Surrogate-model predictions

{"compound": "α-quartz silica", "space_group": "P3_221", "system": "complex of Si-site Al and a Li interstitial (Al_Si–Li_i)", "method": "estimated hybrid DFT (HSE06)", "remark": "shallow levels aren't counted", "(0/2-) charge transition level above the VBM [eV]": 7.54}
{"compound": "zinc-blende SiGe", "space_group": "F-43m", "system": "Mg on Ge's site next to interstitial Cr, an ordered alloy", "method": "ML-hybrid DFT (HSE06)", "remark": "shallow levels aren't counted", "(+/0) charge transition level above the VBM [eV]": 0.02}
{"compound": "GaAs", "space_group": "F-43m", "system": "Be migration by the interstitial mechanism, zinc-blende, charge 0", "method": "estimated DFT (r2SCAN)", "migration barrier [eV]": 0.87}
{"compound": "IGZO", "space_group": "P2/m", "system": "complex of a Zn-site vacancy and a Cr interstitial (V_Zn–Cr_i), ordered alloy", "method": "ML-estimated hybrid DFT (HSE06)", "remark": "shallow levels aren't counted", "(+/0) charge transition level above the VBM [eV]": 2.3}
{"compound": "magnesium oxide", "system": "Lu_i migration, +3 charge state", "method": "ML-estimated DFT (r2SCAN)", "migration barrier [eV]": 3.52}
{"compound": "α-alumina", "space_group": "R-3c", "system": "complex of Al-site P and an O-site vacancy (P_Al–V_O)", "method": "estimated hybrid DFT (HSE06)", "remark": "shallow levels aren't counted", "(0/-) charge transition level above the VBM [eV]": 5.8}
{"compound": "wurtzite beryllium oxide", "system": "complex of O-site P and Be-site Zn (P_O–Zn_Be)", "method": "ML-estimated hybrid DFT (HSE06)", "remark": "shallow levels aren't counted", "(3+/2+) charge transition level above the VBM [eV]": 1.35}
{"compound": "monoclinic zirconia", "system": "complex of Zr-site Ca and Zr-site Fe (Ca_Zr–Fe_Zr)", "method": "ML-predicted hybrid DFT (HSE06)", "remark": "shallow levels aren't counted", "(+/0) charge transition level above the VBM [eV]": 0.72}
{"compound": "zircon-type ZrSiO4", "system": "complex of Zr-site Ga and Zr-site K (Ga_Zr–K_Zr)", "method": "ML-estimated hybrid DFT (HSE06)", "remark": "shallow levels aren't counted", "(2-/3-) charge transition level below the CBM [eV]": 4.11}
{"compound": "zinc-blende AlAs", "space_group": "F-43m", "system": "Sn on Al's site next to interstitial Ni", "method": "ML-hybrid DFT (HSE06)", "pairing energy for (Sn_Al-Ni_i)^2+ from Sn_Al^+ + Ni_i^+ (energy released on pairing) [eV]": -0.37}
{"compound": "4H-silicon carbide", "system": "complex of Si-site Al and Si-site Cr (Al_Si–Cr_Si)", "method": "ML-predicted hybrid DFT (HSE06)", "pairing energy for Fermi energy at mid-gap (energy released on pairing) [eV]": 0.07}
{"compound": "rutile germanium dioxide", "system": "S_i migration, +2 charge state", "method": "ML-hybrid DFT (HSE06)", "migration barrier [eV]": 1.54}
{"compound": "rhombohedral yttrium oxyfluoride", "system": "Fe_i migration, neutral", "method": "ML-hybrid DFT (HSE06)", "migration barrier [eV]": 1.62}
{"compound": "HZO", "space_group": "Pc", "system": "complex of Hf-site Li and a Zr-site vacancy (Li_Hf–V_Zr), ordered alloy", "method": "surrogate hybrid DFT (HSE06)", "remark": "shallow levels aren't counted", "(3-/4-) charge transition level above the VBM [eV]": 2.16}
{"compound": "tetragonal SrTiO3", "space_group": "I4/mcm", "system": "La on Sr's site next to N on O's site", "method": "surrogate hybrid DFT (HSE06)", "pairing energy for (La_Sr-N_O)^6+ from La_Sr^+ + N_O^5+ (energy released on pairing) [eV]": -0.12}
{"compound": "2H-molybdenum disulfide", "system": "complex of Mo-site Ga and Mo-site Ga (Ga_Mo–Ga_Mo)", "method": "estimated hybrid DFT (HSE06)", "remark": "shallow levels aren't counted", "(2-/3-) charge transition level above the VBM [eV]": 1}
{"compound": "germanium", "system": "complex of As on a lattice site and Te on a lattice site (As_Ge–Te_Ge)", "method": "surrogate hybrid DFT (HSE06)", "pairing energy for (As_Ge-Te_Ge)^2+ from As_Ge^+ + Te_Ge^2+ + e⁻ (energy released on pairing) [eV]": -0.25}
{"compound": "cubic indium oxide", "system": "complex of In-site Be and an In-site vacancy (Be_In–V_In)", "method": "ML-predicted hybrid DFT (HSE06)", "pairing energy for neutral defects (energy released on pairing) [eV]": 1.2}
{"compound": "monoclinic HfO2", "space_group": "P21/c", "system": "Ag on Hf's site next to Zr on Hf's site", "method": "ML-estimated hybrid DFT (HSE06)", "pairing energy for neutral defects (energy released on pairing) [eV]": 0.04}
{"compound": "YF3", "space_group": "Pnma", "system": "Sb migration by the interstitial mechanism, orthorhombic, charge +3", "method": "estimated DFT (r2SCAN)", "migration barrier [eV]": 1.75}
{"compound": "silicon", "system": "complex of Zn on a lattice site and a Na interstitial (Zn_Si–Na_i)", "method": "surrogate hybrid DFT (HSE06)", "pairing energy for neutral defects (energy released on pairing) [eV]": 1.58}
{"compound": "beta-silicon nitride", "system": "complex of Si-site Be and Si-site C (Be_Si–C_Si)", "method": "ML-predicted hybrid DFT (HSE06)", "pairing energy for (Be_Si-C_Si)^+ from Be_Si^0 + C_Si^+ (energy released on pairing) [eV]": 1.35}
{"compound": "gallium nitride", "system": "complex of Ga-site Y and a Mn interstitial (Y_Ga–Mn_i)", "method": "ML-hybrid DFT (HSE06)", "remark": "shallow levels aren't counted", "(+/0) charge transition level above the VBM [eV]": 2.32}
{"compound": "cuprite cuprous oxide", "system": "complex of O-site N and a Ni interstitial (N_O–Ni_i)", "method": "ML-predicted hybrid DFT (HSE06)", "pairing energy for Fermi energy at mid-gap (energy released on pairing) [eV]": 0.83}